Surrogate-model predictions

ML-predicted HSE06 gives a Ti substitutional on Si adjacent to a F substitutional on Si in 4H-SiC a pairing energy for neutral defects (positive if bound) of 0.9 eV.
ML-predicted HSE06 gives a Se substitutional on O adjacent to a F substitutional on O in m-HfO2 a pairing energy for F_O (q = +1) + Se_O (q = +2) -> (F_O-Se_O) (q = +3) (positive if bound) of -0.13 eV.
ML-HSE06 predicts that a W substitutional on Zr adjacent to a Ti substitutional on Zr in baddeleyite (ZrO2) has a pairing energy for Ti_Zr (q = 0) + W_Zr (q = 0) -> (Ti_Zr-W_Zr) (q = 0) (positive if bound) of 0.16 eV.
ML-predicted HSE06 predicts that the Mn interstitial adjacent to the Cl interstitial in diamond cubic Si [Fd-3m, No. 227] has a pairing energy for Fermi energy at the conduction band edge (positive if bound) of 1.31 eV.
ML-predicted HSE06 gives the Ni interstitial adjacent to a Zn substitutional on Sc in cubic Sc2O3 a pairing energy for Zn_Sc (q = -1) + Ni_i (q = -2) -> (Zn_Sc-Ni_i) (q = -3) (positive if bound) of 0.92 eV.
ML-estimated HSE06 gives an O substitutional on N adjacent to an O substitutional on N in wurtzite AlN [P6_3mc, No. 186] a pairing energy for Fermi energy at mid-gap (positive if bound) of -0.59 eV.
surrogate HSE06 gives Sn on Al's site next to a vacancy of O in theta-Al2O3 [C2/m] a pairing energy for Fermi energy at the conduction band edge (positive if bound) of 1.68 eV.
ML-HSE06 gives substitutional Te adjacent to substitutional Ga in α-Ge a pairing energy for neutral defects (positive if bound) of 1.58 eV.
estimated HSE06 predicts that Zn on Ga's site next to interstitial Cu in wurtzite GaN [P63mc] has a pairing energy for Fermi energy at the conduction band edge (positive if bound) of 0.84 eV.
ML-predicted HSE06 predicts that the Be interstitial adjacent to a Ca substitutional on Ga in β-Ga2O3 [C2/m, No. 12] has a pairing energy for Ca_Ga (q = 0) + Be_i (q = +2) -> (Ca_Ga-Be_i) (q = +2) (positive if bound) of 0.54 eV.
ML-predicted HSE06 gives an Y substitutional on Zn adjacent to a Si substitutional on Zn in cubic ZnS a pairing energy for Si_Zn (q = +2) + Y_Zn (q = +1) -> (Si_Zn-Y_Zn) (q = +3) (positive if bound) of -0.63 eV.
estimated HSE06 gives the F interstitial adjacent to a Ca substitutional on In in bixbyite In2O3 [Ia-3, No. 206] a pairing energy for Ca_In (q = 0) + F_i (q = 0) -> (Ca_In-F_i) (q = 0) (positive if bound) of 0.84 eV.
ML-predicted HSE06 predicts that the Co interstitial adjacent to a Sc substitutional on B in h-BN [P6_3/mmc, No. 194] has a pairing energy for neutral defects (positive if bound) of 1.8 eV.
estimated HSE06 predicts that a Si vacancy adjacent to a Sc substitutional on Si in orthorhombic Si2N2O [Cmc2_1, No. 36] has a pairing energy for Sc_Si (q = -1) + V_Si (q = -2) -> (Sc_Si-V_Si) (q = -3) (positive if bound) of -0.26 eV.
ML-HSE06 predicts that a vacancy of O next to interstitial F in alpha-quartz SiO2 [P3221] has a pairing energy for neutral defects (positive if bound) of 3.03 eV.
ML-HSE06 gives the Co interstitial adjacent to a Na substitutional on Zn in wurtzite ZnO a pairing energy for Fermi energy at mid-gap (positive if bound) of 1.36 eV.